crystal; functional; remark; conduction-band offset ΔE_c (barrier for electrons) [eV]
amorphous Nb2Si2O9 on top of ML WS2; ML-r2SCAN with hybrid band edges; "a learned potential made the glass; this method failed a lab check"; 0.4
amorphous Lu2O3 on InGaAs2; ML-r2SCAN with hybrid band edges; "a learned potential made the glass; this method failed a lab check"; 2.5
amorphous Pr0.7Hf0.3ON0.43 on top of GaP; ML-r2SCAN with hybrid band edges; "a learned potential made the glass; this method failed a lab check; 4f levels left out"; 0.8
amorphous La2Sr2O5 on top of InAs; ML-r2SCAN with hybrid band edges; "a learned potential made the glass; this method failed a lab check"; 2.9
amorphous Hf0.9Sc0.1O1.95 on top of 4H-SiC; ML-r2SCAN with hybrid band edges, after melting in r2SCAN; this method failed a lab check; 0.9
amorphous Ta0.9Sm0.1O2.4 on top of GaN; ML-r2SCAN with hybrid band edges; "a learned potential made the glass; this method failed a lab check; 4f levels left out"; 1.3
amorphous Ti0.8Hf0.2O1.71N0.19 on GaN; ML-r2SCAN with hybrid band edges; "a learned potential made the glass; this method failed a lab check"; 0.5
amorphous Be0.9Zr0.1S1.1 on GaN; ML-r2SCAN with hybrid band edges; "a learned potential made the glass; this method failed a lab check"; 1.5